Approximate values: calculated results with some random noise added.

The table lists the approximate HSE06 hybrid DFT binding energy (positive if they attract) (Fermi level at the valence band's top) for Al substituting for Si complexed with H in an interstitial position in zircon-type hafnium orthosilicate as 0.34 eV.
Approximate r2SCAN meta-GGA transition level above valence band (+6/+5) for Cl on O's site next to N on O's site in monoclinic ZrO2 (P21/c) (remark: Cl_O–N_O(+6) may not be converged; Cl_O–N_O(+5) may not be converged): about 0.02 eV.
Going by approximate r2SCAN+rVV10, the work of separation for cubic Co(100) deposited on cubic SrTiO3(100) (remark: this method failed a lab check: work of separation) should be about 1.9 J/m².
The approximate HSE06 hybrid DFT metastable transition level below conduction band (-1/-2) for Al substituting for Hf complexed with La substituting for Hf in baddeleyite-type hafnium dioxide is 4.2 eV.
The entry for Al substituting for Si complexed with Cl substituting for C in 4H-silicon carbide records the approximate HSE06 hybrid DFT transition level below conduction band (-1/-2) as about 0.42 eV.
For a system consisting of Sn on Hf's site next to a vacancy of Hf in monoclinic HfO2 (P21/c) (remark: Sn_Hf–v_Hf(-4) may not be converged; Sn_Hf–v_Hf can rearrange into a lower defect), the approximate HSE06 hybrid DFT metastable transition level below conduction band (-4/-5) is 0.56 eV.
Turning to Ca substituting for Y complexed with an Y vacancy in bixbyite yttrium(III) oxide (remark: the host may rearrange around Ca_Y–v_Y(-1)), the approximate r2SCAN meta-GGA binding energy (positive if they attract) (Ca_Y(-1) + v_Y(0) → Ca_Y–v_Y(-1)) amounts to 0.2 eV.
The approximate HSE06 hybrid DFT data give the transition level below conduction band (0/-2) for C substituting for N complexed with a Si-on-N antisite defect in beta-silicon nitride as 1.02 eV.
